Estimated by a model fitted to DFT

Ba2SnO4 (001) [I4/mmm] with a TaN (11-20) [P-62m] overlayer by ML-predicted r2SCAN+rVV10 (remark: this method failed a lab check: work of separation) -> work of separation 0.6 J/m²
BaO2 (001) [I4/mmm] with a ScGe2 (021) [Cmcm] overlayer by ML-predicted r2SCAN+rVV10 (remark: this method failed a lab check: work of separation) -> work of separation 1 J/m²